Surrogate-model predictions

## rutile TiO2, nearest-neighbour pair of the O monovacancy and In on the Ti sublattice
estimated HSE06 results
pair binding energy for a Fermi level at mid-gap: 0.18 eV